Estimates for ideal, clean interfaces

According to ML-predicted r2SCAN+rVV10, trigonal Zr₅Te₆ (112̄0) covered by NaCl-type PaN (100) has a work of separation of 2.07 J m⁻².
According to ML-predicted r2SCAN+rVV10, cubic YMg (110) covered by rhombohedral Sb (0001) has a work of separation of 1.39 J m⁻².
At the ML-predicted r2SCAN+rVV10 level, hexagonal Mg (0001) covered by tetragonal TiAl (110) shows a work of separation of 2.01 J m⁻².
At the ML-predicted r2SCAN+rVV10 level, tetragonal Ca₂ZnN₂ (001) covered by body-centered cubic Na (100) (remark: this method failed a lab check: work of separation) shows a work of separation of 0.54 J m⁻².
According to ML-predicted r2SCAN+rVV10, hexagonal AlN (0001)A covered by 6H SiC (0001)A has a work of separation of 4.85 J m⁻².
According to ML-predicted r2SCAN+rVV10, the Y (0001)/PtSi (210) interface (remark: this method has passed no lab check, and failed one on pairs that react) has a work of separation of 3.44 J m⁻².
At the ML-predicted r2SCAN+rVV10 level, cubic PdCu₃ (100) covered by hexagonal Mo₂GaC (0001) shows a work of separation of 4.5 J m⁻².
At the ML-predicted r2SCAN+rVV10 level, body-centered cubic Mo (110) covered by orthorhombic ZrPtGe (100) shows a work of separation of 3.86 J m⁻².
According to ML-predicted r2SCAN+rVV10, tetragonal WB (001) covered by face-centered cubic Au (100) has a work of separation of 2.74 J m⁻².
According to ML-predicted r2SCAN+rVV10, the Ni (001)/quartz-structured GeO₂ (0001) interface (remark: this method failed a lab check: a work of adhesion's change between two substrates) has a work of separation of 0.63 J m⁻².
At the ML-predicted r2SCAN+rVV10 level, tetragonal BaZrN₂ (001) covered by cubic LaPb₃ (110) (remark: this method failed a lab check: work of separation) shows a work of separation of 0.76 J m⁻².
At the ML-predicted r2SCAN+rVV10 level, cubic SnTe (100) covered by rhombohedral YOF (0001) shows a work of separation of 0.27 J m⁻².
At the ML-predicted r2SCAN+rVV10 level, rhombohedral LaAlO₃ (0001) covered by orthorhombic Cu₃Ge (100) (remark: this method failed a lab check: work of separation) shows a work of separation of 0.83 J m⁻².
At the ML-predicted r2SCAN+rVV10 level, cubic TiRu (100) covered by hexagonal Pt₂Ge (101̄1) shows a work of separation of 4.85 J m⁻².
According to ML-predicted r2SCAN+rVV10, B32 LiGa (111) covered by orthorhombic Fe₃C (010) has a work of separation of 2.24 J m⁻².
According to ML-predicted r2SCAN+rVV10, Fd-3m SrPd2(100) on I-42d ZnGeP2(110) (remark: this method failed a lab check: work of separation) has a work of separation of 2 J m⁻².
At the ML-predicted r2SCAN+rVV10 level, the Bi (0001)/C-terminated Ti₃AlC (001) interface (remark: this method has passed no lab check, and failed one on pairs that react) shows a work of separation of 1.59 J m⁻².
According to ML-predicted r2SCAN+rVV10, monoclinic Ta₂Te₃ (201̄) covered by face-centered cubic Pb (110) has a work of separation of 0.57 J m⁻².
At the ML-predicted r2SCAN+rVV10 level, the Na (110)/LaGaO₃ (100) interface (remark: this method failed a lab check: a work of adhesion's change between two substrates) shows a work of separation of 0.92 J m⁻².
At the ML-predicted r2SCAN+rVV10 level, tetragonal PrOBr (001) covered by cubic KMgF₃ (100) shows a work of separation of 0.36 J m⁻².
According to ML-predicted r2SCAN+rVV10, trigonal Sb₂Te (0001) covered by bcc Cr (111) has a work of separation of 2.44 J m⁻².
At the ML-predicted r2SCAN+rVV10 level, Fd-3m HfMo2(100) on Fm-3m Mg2Si(111) (remark: this method failed a lab check: work of separation) shows a work of separation of 2.93 J m⁻².
At the ML-predicted r2SCAN+rVV10 level, oP₁₀-CrB₄ (001) covered by monoclinic MoO₂ (101̄) shows a work of separation of 3.21 J m⁻².
According to ML-predicted r2SCAN+rVV10, CuAu-I-type MnPt (001) covered by orthorhombic PtGe₂ (010) has a work of separation of 3.3 J m⁻².
According to ML-predicted r2SCAN+rVV10, tetragonal BaNb₄O₆ (001) covered by tetragonal CoSn₂ (101) has a work of separation of 0.96 J m⁻².
According to ML-predicted r2SCAN+rVV10, P63/mmc Ru(10-11) on Pbcn Mo2C(010) has a work of separation of 5.12 J m⁻².
According to ML-predicted r2SCAN+rVV10, the Ce (001)/WO₂ (111) interface (remark: this method has passed no lab check, and failed one on pairs that react) has a work of separation of 2.63 J m⁻².
At the ML-predicted r2SCAN+rVV10 level, orthorhombic CaTi₂O₄ (001) covered by A15 Nb₃Te (110) shows a work of separation of 2.48 J m⁻².
At the ML-predicted r2SCAN+rVV10 level, tetragonal Tb₂O₂Te (103) covered by tetragonal ZrAl₃ (101) (remark: this method failed a lab check: work of separation) shows a work of separation of 1.78 J m⁻².
At the ML-predicted r2SCAN+rVV10 level, I41/a BaWO4(001) on Fm-3m LiCl(100) shows a work of separation of 0.4 J m⁻².
According to ML-predicted r2SCAN+rVV10, monoclinic Ba₂ZnO₃ (001) covered by body-centered cubic V (100) (remark: this method failed a lab check: work of separation) has a work of separation of 1.55 J m⁻².
At the ML-predicted r2SCAN+rVV10 level, the Sb (0001)/LaInO₃ (100) interface (remark: this method failed a lab check: a work of adhesion's change between two substrates) shows a work of separation of 0.53 J m⁻².